Output of a DFT surrogate for known or invented materials:

We ran ML-r²SCAN on NdScAl (I4/mmm, #139) and found that its ratio of bulk to shear moduli (K/G) is 1.7. When SnGeF₆ (C2/m, #12) is calculated with ML-HSE06, the predicted min. direct gap is 5.7 eV. We ran ML-r²SCAN on Pb₂CuF₆ (Cmce, #64) and found that its elastic modulus c13 is 50 GPa. When NiCuSn (P4₂/mmc, #131) is calculated with ML-r²SCAN, the ε2^inter(1 eV) is 15. We ran ML-r2SCAN+rVV10 on glassy (Al₂O₃)₀.₃₉₁(PbO)₀.₂₅₆(WO₃)₀.₂₄₁(Sc₂O₃)₀.₁₁₃ (remark: a learned potential made the glass) and found that its ⟨CN_cation⟩ is 5.0. We ran ML-r2SCAN shifted to the HSE06 gap on EuBW3O12 (C2/c) and found that its photon energy hν at the 10 per micron onset of direct absorption is 4.0 eV. When Lu3Cr5O12 (Ia-3d) is calculated with ML-r2SCAN shifted to the HSE06 gap, the Abbe number is 32. When MgRh₂Sn (Fm3̄m, #225) is calculated with ML-r²SCAN, the modulus of elasticity is 190 GPa. We ran ML-r²SCAN on Mg4Co3Ag (P4/mmm) and found that its atomization energy per atom is 2.9 eV/atom. When Ti15Co5Pb4 (Cmmm) is calculated with ML-r²SCAN, the max. phononic bandgap width is 3 1/cm. We ran ML-r²SCAN on Y3UO (Pnma) and found that its atomization energy per atom is 5.4 eV/atom. When Rb₃Al₅Sb₃Te₂H₅ (P6₃mc, #186) is calculated with ML-r2SCAN+rVV10, the predicted Eg (with SOC) is 2.0 eV.